# Neural-network predictions for real and hypothetical materials (not first-principles results)

ML-r2SCAN+rVV10 predicts that the potassium strontium uranium sulfide K2SrU3S8 (R3m, #160) has an electron effective mass of 4.7 m_e.
ML-HSE06+D3 gives Cu2 Na1 P4 Rb1 S8 (Pnma, #62) a predicted VBM–CBM gap of 2.90 eV.
ML-DFT (r2SCAN) gives intermetallic LaMg2Ag2 (I4/mmm, #139) a formation enthalpy of -0.22 eV/atom.
ML-G0W0 with spin-orbit coupling gives the cadmium zinc beryllium sulfide Cd2ZnBeS4 (I-4, #82) a predicted VBM–CBM gap of 3.42 eV.